These notes report only estimates from a machine-learned model of what the named methods would give, not calculations or measurements. Some random noise has been added.

The pair dissociation energy (energy needed to split the neutral pair into isolated neutral defects) obtained with ML-predicted HSE06 for substitutional Pt on the Si site in the first coordination shell of one Hf atom in place of a host Zr atom in zircon, ZrSiO4 is about 0.5 eV.
The ML-predicted HSE06 number for the binding energy (separated minus paired, all defects neutral) of the nearest-neighbour configuration of the Mn_Cu substitutional defect and one Pt atom in an interstitial position in cuprite Cu2O is 2.2 eV.
With exchange and correlation described by ML-predicted HSE06, the neutral-state binding energy for substitutional Ti on the B site immediately neighbouring the Sb-on-B substitution in bulk hexagonal BN is about 2.45 eV.
Modelling a complex of a single Sb atom replacing O and an interstitial F atom at nearest-neighbour separation in Al2O3 (C2/m) with ML-predicted HSE06, one finds that the neutral-pair binding energy (positive when the pair is more stable than its separate neutral parts) is 1.4 eV.
For the association energy (energy released on pairing, with all species neutral) of La2O3 (P-3m1) containing Cr occupying one La site and the Mo_i defect as nearest neighbours, ML-predicted HSE06 yields 3.8 eV.
The predicted pair binding strength (energy by which the neutral pair lies below its separate neutral constituents) for substitutional F on the N site in the first coordination shell of an extra Pd atom between lattice sites in cubic BN, using ML-predicted HSE06, is 4.1 eV.
Estimated defect-defect binding energy for a single Br atom replacing S in the first coordination shell of an extra Mn atom between lattice sites in bulk 2H-WS2 (remark: all defects neutral) (ML-predicted HSE06): about -0.2 eV.
ML-predicted HSE06 | Re substituting for B immediately neighbouring substitutional F on the As site in zinc-blende BAs | neutral-pair binding energy (positive when the pair is more stable than its separate neutral parts) | 2.38 eV
The predicted pair binding energy for a single Nb interstitial next to an extra Fe atom between lattice sites in tetragonal SrTiO3 (remark: all defects neutral), using ML-predicted HSE06, is about 1.0 eV.
The binding energy (neutral pair relative to its separate neutral parts, positive if bound) for the nearest-neighbour configuration of the Mn-on-In substitution and the As monovacancy in InGaAs2 (P-4m2), according to ML-predicted HSE06, is 0.0 eV.
The ML-predicted HSE06 prediction for the complex binding energy (sum of the two neutral formation energies minus that of the neutral pair) of one Sr atom in place of a host Mo atom next to B occupying one Mo site in bulk 2H-MoS2 is about 1.7 eV.
The value we adopt for the ML-predicted HSE06 pair binding energy (energy of the isolated neutral defects minus that of the neutral pair) of the Ba-on-Ga substitution immediately neighbouring a single Sb atom replacing As in In0.5Ga0.5As, with In and Ga in alternate (001) planes (the real alloy is mostly random) is 0.3 eV.
Here the pair binding energy for an extra Zr atom between lattice sites in the first coordination shell of one Na atom in place of a host Ga atom in GaN (P63mc) (remark: all defects neutral) is given by ML-predicted HSE06 as about 6.99 eV.
Result for monolayer WSe2 containing a single Pd adatom and a single C adatom as nearest neighbours, ML-predicted HSE06 level, neutral-state binding energy: 1.5 eV.
